ML-r²SCAN with HSE06 band edges gives Hf₅Si₃ in contact with β-Ga₂O₃(2̄01) (remark: this method failed a lab check) an electron injection barrier of -0.24 eV.
ML-r²SCAN with HSE06 band edges gives TaPd₃ in contact with InP(100) (remark: this method failed a lab check) an electron injection barrier of 0.40 eV.
ML-r²SCAN with HSE06 band edges gives Mg2Au on GaN(000-1) (remark: this method failed a lab check) an electron injection barrier of 0.84 eV.
ML-r²SCAN with HSE06 band edges predicts that ScNi₂Ga in contact with Si(110) (remark: this method failed a lab check) has an electron injection barrier of 0.34 eV.
ML-r²SCAN with HSE06 band edges predicts that La₃Sn₇ in contact with Ga₂AsSb(001) (remark: this method failed a lab check) has an electron injection barrier of -0.12 eV.
ML-r²SCAN with HSE06 band edges predicts that TiCu in contact with Si(110) (remark: this method failed a lab check) has an electron injection barrier of 0.34 eV.
ML-r²SCAN with HSE06 band edges predicts that PtGe on AlGaN2(000-1) (remark: this method failed a lab check) has an electron injection barrier of 2.16 eV.
ML-r²SCAN with HSE06 band edges predicts that Zr₅Pb₃ in contact with β-Ga₂O₃(010) (remark: this method failed a lab check) has an electron injection barrier of 0.06 eV.
ML-r²SCAN with HSE06 band edges predicts that WNi4 on diamond(001) (remark: this method failed a lab check) has an electron injection barrier of 4.43 eV.
ML-r²SCAN with HSE06 band edges gives TiAl₃ in contact with 4H-SiC(0001̄) (remark: this method failed a lab check) an electron injection barrier of 2.23 eV.
ML-r²SCAN with HSE06 band edges gives NbRh in contact with AlN(0001̄) (remark: this method failed a lab check) an electron injection barrier of 2.21 eV.
ML-r²SCAN with HSE06 band edges gives NbN in contact with SiGe(100) (remark: this method failed a lab check) an electron injection barrier of 0.86 eV.